Ge3WN4 (P6_3, No. 173) was studied in ML-DFT (r2SCAN), where its rigidity modulus equals 37.6 GPa. Na on AlSb(001) was studied in ML-DFT (r2SCAN), where its energy per unit interface area equals -1.02 J/m^2. Within ML-DFT (r2SCAN), Rb2Ca2(SeO4)3 (C2/c, No. 15) is found to have a hole effective mass m_p* of 14.8 m0. The (11-20) surface of KCr2OsO6 (P6322) was studied in ML-DFT-PBEsol, where its specific surface energy equals 1.01 J/m^2. Within ML-DFT (r2SCAN), CoSi on InP(110) is found to have an energy per unit interface area of 1.71 J/m^2. glassy 73.4SiO2-20.9K2O-5.7B2O3 (mol%) was studied in ML-r2SCAN+rVV10 (remark: a learned potential made the glass), where its per-atom formation energy equals -2.78 eV atom⁻¹. Within ML-r2SCAN+U, BeMg2Pt3(PO4)6 (Immm, No. 71) is found to have a formation energy from the elements of -2.08 eV atom⁻¹. Pd(111) deposited on Li2CO3(001) was studied in ML-r2SCAN+rVV10 with HSE06 band edges, where its Schottky barrier Φ_n equals 4.56 eV. Within ML-r2SCAN+rVV10, Y17FeMo6O36 (P21/m) is found to have a K_0 of 164 GPa. V_H^× in La(SH)S (P2_1/m, No. 11) (H-rich growth conditions) was studied in ML-DFT (r2SCAN), where its formation energy E_f equals 1.39 eV. glassy 69CaO-31SiO2 (mol%) was studied in ML-r2SCAN+rVV10 (remark: a learned potential made the glass), where its Young's modulus equals 74 GPa. Ca7B6HfO18 (R-3, No. 148) was studied in ML-DFT (r2SCAN), where its rigidity modulus equals 41.7 GPa. Sn(100) on CaCO3(10−14) (calcite structure) was studied in ML-r2SCAN+rVV10 (remark: this method failed a lab check), where its work of separation equals 0.37 J/m^2. Within ML-DFT (r2SCAN), LiCaSn (P-31m, No. 162) is found to have a K_0 of 34.1 GPa. Within ML-r2SCAN and r2SCAN+rVV10, SrLaSbSe4 (Pnma, No. 62) is found to have a static dielectric constant of 29.5. Within ML-DFT (r2SCAN), amorphous ZrO2 with an AuSr overlayer, with 4.5 interfacial O atoms per nm² (remark: a learned potential made the glass) is found to have a work of adhesion W_ad for rigid separation of 2.94 J/m^2.